Estimates for ideal, clean interfaces

Q: What does ML-predicted r²SCAN+rVV10 give for B2 YbIn(110) grown on tetragonal copper gallium sulfide (110) (remark: this method failed a lab check: work of separation)?
A: The work of separation is 1.56 J/m².

Q: What does ML-predicted r²SCAN+rVV10 give for I4/mmm Y2BiO2(103) on I4/m Ti5Se4(100)?
A: The work of separation is 0.64 J/m².

Q: What does ML-predicted r²SCAN+rVV10 give for hexagonal close-packed lutetium(10-10) grown on fluorite-type dysprosium dihydride (110)?
A: The work of separation is 1.75 J/m².

Q: What does ML-predicted r²SCAN+rVV10 give for hexagonal tantalum diboride (10-11) grown on rhombohedral LiPb(11-20)?
A: The work of separation is 1.5 J/m².

Q: What does ML-predicted r²SCAN+rVV10 give for tetragonal Ir<sub>3</sub>Si(101) grown on trigonal Ti<sub>3</sub>O(10-10)?
A: The work of separation is 4.88 J/m².

Task: estimate the ML-predicted r²SCAN+rVV10 result for I4/mcm Mo2B(001) on Pm-3n Nb3Sn(100).
Answer: work of separation 4.83 J/m²

Q: What does ML-predicted r²SCAN+rVV10 give for Fm-3m PbF2(111) on R-3 SbI3(0001)?
A: The work of separation is 0.29 J/m².

Task: estimate the ML-predicted r²SCAN+rVV10 result for hexagonal iron monostannide (0001) grown on orthorhombic aluminum tetraoxycarbide (110) (remark: this method failed a lab check: work of separation).
Answer: work of separation 0.89 J/m²

Task: estimate the ML-predicted r²SCAN+rVV10 result for WC-type zirconium monotelluride (10-10) grown on pyroxene-type BiGaO<sub>3</sub>(001) (remark: this method failed a lab check: work of separation).
Answer: work of separation 0.29 J/m²

Q: What does ML-predicted r²SCAN+rVV10 give for t-HfO<sub>2</sub>(001) grown on monoclinic Sb<sub>2</sub>AsS<sub>2</sub>(20-1)?
A: The work of separation is 0.43 J/m².

Q: What does ML-predicted r²SCAN+rVV10 give for hexagonal gallium(II) sulfide (0001) grown on cubic cesium hexafluorogermanate (111)?
A: The work of separation is 0.17 J/m².

Task: estimate the ML-predicted r²SCAN+rVV10 result for Pm-3m PrMg(100) on P-3m1 Sm2O2S(0001) (remark: this method failed a lab check: work of separation).
Answer: work of separation 1.92 J/m²

Q: What does ML-predicted r²SCAN+rVV10 give for P6/mmm YGa2(10-11) on Pm-3m LaAlO3(110) (remark: this method failed a lab check: work of separation)?
A: The work of separation is 1.71 J/m².

Task: estimate the ML-predicted r²SCAN+rVV10 result for tetragonal Ta<sub>3</sub>B<sub>2</sub>(110) grown on β-Mg<sub>2</sub>Si(110) (remark: this method failed a lab check: work of separation).
Answer: work of separation 3.08 J/m²

Task: estimate the ML-predicted r²SCAN+rVV10 result for CsCl-type TiRe(110) grown on tetragonal copper aluminum disulfide (101) (remark: this method failed a lab check: work of separation).
Answer: work of separation 2.36 J/m²

Task: estimate the ML-predicted r²SCAN+rVV10 result for Li(110) on TiB(101) (FeB structure) (remark: this method has passed no lab check, and failed one on pairs that react).
Answer: work of separation 2.48 J/m²